# Predictions of a model fitted to DFT for materials that may not exist

Calculations on Th2TlRb3Te6 (#12) with ML-r²SCAN+rVV10 yield a hole mass of 0.86 m_e.
Calculations on Ba4La3YP4Se4 (C2/m) with ML-r²SCAN yield a hole mass of 0.71 m_e.
Calculations on Bi2Se2ICl (P3m1) with ML-r²SCAN+rVV10 yield a hole mass of 1.09 m_e.
With ML-r²SCAN+rVV10, we obtain for C10H6SrN4O4 (#141) a hole mass of 9.9 m_e.
With ML-r²SCAN+rVV10, we obtain for RbLi2InCl6 (R-3) a hole mass of 5.6 m_e.
Calculations on ZnY2BaO5 (#71) with ML-r²SCAN+U yield a hole mass of 1.29 m_e.
With ML-r²SCAN+rVV10, we obtain for Bi5Sc15O28F4 (#44) a hole mass of 3.23 m_e.
Calculations on In2BaO4 (#11) with ML-r²SCAN yield a hole mass of 2.57 m_e.